Properties predicted by machine learning for real and hypothetical materials (not simulated directly).

a-Si0.62La0.33P0.05O1.86
functional: ML-r2SCAN+rVV10
remark: a learned potential made the glass
Young's modulus E: 69 GPa

amorphous Ge14Si10Se67Te9
functional: ML-r2SCAN+rVV10
remark: a learned potential made the glass
density: 4.05 g/cm^3

InSn2I4Cl (P-1, No. 2)
functional: ML-r2SCAN and r2SCAN+rVV10
ion-clamped dielectric constant: 6.63

Ca2Ag5F12 (P-1, No. 2)
functional: ML-r²SCAN
effective mass of a hole (m*h): 12.5 m0

Y3PdSi3 (C2/m), (001) surface
functional: ML-r²SCAN
WF: 3.25 eV

Ba8TeSe3S16 (I222, No. 23)
functional: ML-r²SCAN
r2SCAN electronic dielectric constant: 5.51

Ti3MoRh2 (P4/mmm)
functional: ML-r²SCAN
plasma frequency ωp: 3.88 eV

interface of β-In0.5Al0.5GaO3 with β-Ga1.25Al0.75O3 on β-Al0.25Ga1.75O3(010)
functional: an ML model of a dielectric-dependent hybrid+SOC
remark: this method failed a lab check
valence-band offset (β-Al0.5In0.5GaO3 minus β-Al0.75Ga1.25O3): 0.22 eV

Ba5P3 (P4/ncc, No. 130), (102) surface
functional: ML-r²SCAN
WF: 2.15 eV

Mo(110)/Al-ended AlB2(0001)
functional: ML-r2SCAN+rVV10
remark: this method failed a lab check
ideal work of separation: 4.40 J m⁻²

GaTi3O6 (C2/m)
functional: ML-r2SCAN+U
predicted Eg: 0.57 eV

Gd3NiInTe7 (P6_3, No. 173)
functional: ML-r2SCAN and HSE06
ε(0): 18.4